Estimates, from a fitted model

Nominal ML-estimated lattice constant a of LaFe2 intermetallic (space group P6/mmm, #191): 5.82 Å
Nominal ML-estimated lattice constant a of MoNbTaWOs (space group Im-3m, #229): 4.15 Å